Machine-learning estimates, not calculations

When interstitial Cr in the first coordination shell of the V_Hf defect in ferroelectric orthorhombic HfO2 is calculated with surrogate HSE06, the binding energy evaluated at the conduction band's bottom is -0.3 eV.